Estimates, from a fitted model

# ML-estimated energy of formation [eV per atom]; ML-estimated heat conductivity [W/(m K)]; ML-estimated Debye temperature θ_D [K]; ML-estimated compression modulus [GPa]; ML-estimated shear modulus [GPa]
VIn | -0.04 9 332 110 62
NbFeCo2O6 | -1.98 3.4 476 170 64
indium selenobromide | -0.82 1.6 147 20 10.3
SnSbAu2 | -0.13 37 149 79 19.4
Mn0.8Pb0.2O | -1.78 2.6 354 110 45.5
potassium tetrafluoroindate | -2.90 2.8 288 41 18.6
cesium hexabromohafnate | -1.98 0.54 122 13 7.0
BaSO3 | -2.48 2.4 295 52 24.6
HoSbO4 (C2/c) | -2.71 4.7 427 170 72
Cs3BaCe3F17 | -3.78 1.3 196 22 12.2
PtNi2 (P42/mnm) | -0.10 90 349 220 82
SnBMo (Cmcm) | -0.22 20 411 170 100
gold trisulfide (Fdd2) | 0.03 2.8 157 29 12.7
AlHg | -0.06 56 154 63 14.7
GaBrO | -1.71 4.6 230 29 18.5
Y0.9N0.1H1.92 | -0.78 28 500 80 54
Y2CuTi2Se2O14 | -2.34 2.3 421 90 42.1
PdCdF4 | -1.96 2.3 292 90 27.4
Sm6Zr3Tc6SeO30 | -2.78 2.2 398 120 57
Li2C2O5 | -1.88 2.7 522 42 28.2
SrHfTe3 | -1.33 0.68 181 43 21.5
Re2Bi4S13 | -0.36 2.2 199 40 23.2
CuAs2 (Pa-3) | -0.05 19 292 90 40.3
Li3Na(MoO4)2 | -2.24 2.6 413 50 27.2